Estimates, from a fitted model

ML-estimated enthalpy of formation [eV/atom]
BiK3Br6: -1.47
Na2H2SeO5: -1.38
NdV6Sb7O34: -2.03
Cs2Se: -1.32
As4S9: -0.12
Ca3ZrGa6SnO16: -2.66
In2Se11: -0.21
NbO3: -2.63